# Neural-network predictions for known or invented materials (not simulated directly)

Task: estimate the ML-r2SCAN+rVV10 result for C21H13CdNO4 [No. 2].
Answer: electron effective mass me* along the c direction 5.1 m₀

Task: estimate the ML-PBEsol result for RuBi7H2 [No. 12].
Answer: crystal density 10.1 g cm⁻³

Q: What does ML-r2SCAN give for Li2Ta3NbNi3Ir3 [I4/mmm]?
A: The P-wave velocity VP is 4.69 km/s.

Task: estimate the ML-r2SCAN result for Ni3InPbS2 [R-3m].
Answer: C33 124 GPa

Task: estimate the ML-r2SCAN result for Pu2Nb8Ti [No. 12].
Answer: net magnetic moment μ 0.000 μB/atom

Task: estimate the ML-r2SCAN+rVV10 result for RhS2I12 [No. 166].
Answer: fraction of daylight transmitted by a 10-nm-thick film 47.1 %

Task: estimate the ML-r2SCAN+rVV10 with HSE06 band edges result for O-site N in MnO2 [No. 164] (remark: further charges may be stable).
Answer: (-/0) thermodynamic transition level below the conduction band edge 1.06 eV

Q: What does ML-r2SCAN+rVV10 give for a TiSe2(0001)/CaAg(010) stack, coincidence cell 2?
A: The minimum interfacial distance is 2.76 angstrom.